amorphous Si68Y32 oxide was studied in an ML model of a learned potential, where its specific mass equals 3.2 g cm⁻³. a-Si$_{0.73}$Sr$_{0.27}$O$_{1.73}$ was studied in an ML model of a learned potential, where its specific mass equals 2.9 g cm⁻³. a-Si$_{0.63}$Al$_{0.31}$Sr$_{0.06}$O$_{1.785}$ was studied in an ML model of a learned potential, where its specific mass equals 2.5 g cm⁻³. a-Y$_{0.5}$Ta$_{0.31}$Al$_{0.19}$O$_{1.81}$ was studied in an ML model of a learned potential, where its specific mass equals 5.9 g cm⁻³.